Ge20As14Se66 glass (at.%)
functional: ML-r²SCAN+rVV10
remark: a learned potential made the glass
energy of formation from the elements: -0.1 eV atom⁻¹

amorphous Sn71Al29 oxide
functional: ML-r²SCAN+rVV10
remark: a learned potential made the glass
energy of formation from the elements: -2.1 eV atom⁻¹

Ge35Si39S26 glass (at.%)
functional: ML-r²SCAN+rVV10
remark: a learned potential made the glass
energy of formation from the elements: -0.1 eV atom⁻¹

Si64C18O11H7 glass (at.%, density 1.994 g/cm³)
functional: ML-r²SCAN+rVV10
remark: a learned potential made the glass
energy of formation from the elements: -0.1 eV atom⁻¹

amorphous Sn62Zn23Sb15 oxide
functional: ML-r²SCAN+rVV10
remark: a learned potential made the glass
energy of formation from the elements: -1.7 eV atom⁻¹

Ag46Zr24Sb30 glass (at.%)
functional: ML-r²SCAN+rVV10
remark: a learned potential made the glass
energy of formation from the elements: -0.1 eV atom⁻¹

TiO2–La2O3 glass (75 mol% TiO2, 25 mol% La2O3)
functional: ML-r²SCAN+rVV10
remark: a learned potential made the glass
energy of formation from the elements: -3.6 eV atom⁻¹

Si33Te44S23 glass (at.%)
functional: ML-r²SCAN+rVV10
remark: a learned potential made the glass
energy of formation from the elements: -0.2 eV atom⁻¹

amorphous Hf84Nb10Al6 oxide
functional: ML-r²SCAN+rVV10
remark: a learned potential made the glass
energy of formation from the elements: -3.6 eV atom⁻¹

TiO2–Al2O3 glass (92.5 mol% TiO2, 7.5 mol% Al2O3)
functional: ML-r²SCAN+rVV10
remark: a learned potential made the glass
energy of formation from the elements: -3.3 eV atom⁻¹

Ta2O5–SiO2–TeO2 glass (33.3 mol% Ta2O5, 52 mol% SiO2, 14.7 mol% TeO2)
functional: ML-r²SCAN+rVV10
remark: a learned potential made the glass
energy of formation from the elements: -2.8 eV atom⁻¹

Ge24Sb18S58 glass (at.%)
functional: ML-r²SCAN+rVV10
remark: a learned potential made the glass
energy of formation from the elements: -0.2 eV atom⁻¹

amorphous In19As15Se66
functional: ML-r²SCAN+rVV10
remark: a learned potential made the glass
energy of formation from the elements: -0.3 eV atom⁻¹

amorphous Nb78Ta22 oxide
functional: ML-r²SCAN+rVV10
remark: a learned potential made the glass
energy of formation from the elements: -2.9 eV atom⁻¹

Ta2O5–Al2O3–SiO2 glass (45 mol% Ta2O5, 38.5 mol% Al2O3, 16.5 mol% SiO2)
functional: ML-r²SCAN+rVV10
remark: a learned potential made the glass
energy of formation from the elements: -3.1 eV atom⁻¹

Al2O3–B2O3–SiO2–MgO glass (39.2 mol% Al2O3, 20.8 mol% B2O3, 27.2 mol% SiO2, 12.8 mol% MgO)
functional: ML-r²SCAN+rVV10
remark: a learned potential made the glass
energy of formation from the elements: -3.0 eV atom⁻¹

In2O3-Ga2O3-SnO2 glass (molar ratio 59.6:15.8:24.6)
functional: ML-r²SCAN+rVV10
remark: a learned potential made the glass
energy of formation from the elements: -1.8 eV atom⁻¹

amorphous Ca70Ti20B6La4
functional: ML-r2SCAN
remark: a learned potential made the glass
energy of formation from the elements: 0.1 eV atom⁻¹

Ge81N19 glass (at.%, density 2.555 g/cm³)
functional: ML-r²SCAN+rVV10
remark: a learned potential made the glass
energy of formation from the elements: 0.2 eV atom⁻¹

SnO2-ZnO-In2O3 glass (molar ratio 47.7:38.6:13.6)
functional: ML-r²SCAN+rVV10
remark: a learned potential made the glass
energy of formation from the elements: -1.7 eV atom⁻¹

Mo6Si73B21 glass (at.%)
functional: ML-r2SCAN
remark: a learned potential made the glass
energy of formation from the elements: 0.3 eV atom⁻¹

Nb21Zr12Te30Se37 glass (at.%)
functional: ML-r²SCAN+rVV10
remark: a learned potential made the glass
energy of formation from the elements: -0.6 eV atom⁻¹

amorphous Si85La12W3 oxynitride with 31% N
functional: ML-r²SCAN+rVV10
remark: a learned potential made the glass
energy of formation from the elements: -2.4 eV atom⁻¹

Zr59W4B37 glass (at.%)
functional: ML-r2SCAN
remark: a learned potential made the glass
energy of formation from the elements: -0.3 eV atom⁻¹

HfO2–TiO2–Nb2O5 glass (76.3 mol% HfO2, 20.6 mol% TiO2, 3.1 mol% Nb2O5)
functional: ML-r²SCAN+rVV10
remark: a learned potential made the glass
energy of formation from the elements: -3.6 eV atom⁻¹

Si0.69B0.31O1.08N0.51 glass
functional: ML-r²SCAN+rVV10
remark: a learned potential made the glass
energy of formation from the elements: -2.2 eV atom⁻¹

Y2O3–Al2O3 glass (94 mol% Y2O3, 6 mol% Al2O3)
functional: ML-r²SCAN+rVV10
remark: a learned potential made the glass
energy of formation from the elements: -3.8 eV atom⁻¹

In37Bi14Te39S10 glass (at.%)
functional: ML-r²SCAN+rVV10
remark: a learned potential made the glass
energy of formation from the elements: -0.3 eV atom⁻¹

B2O3–HfO2–Ta2O5 glass (35.1 mol% B2O3, 47.3 mol% HfO2, 17.6 mol% Ta2O5)
functional: ML-r²SCAN+rVV10
remark: a learned potential made the glass
energy of formation from the elements: -3.0 eV atom⁻¹

amorphous Cu61B39 oxynitride with 60% N
functional: ML-r²SCAN+rVV10
remark: a learned potential made the glass
energy of formation from the elements: -0.8 eV atom⁻¹

Ge43As3Te24Se30 glass (at.%)
functional: ML-r²SCAN+rVV10
remark: a learned potential made the glass
energy of formation from the elements: 0.0 eV atom⁻¹

amorphous Ga32Si27Te41
functional: ML-r²SCAN+rVV10
remark: a learned potential made the glass
energy of formation from the elements: -0.1 eV atom⁻¹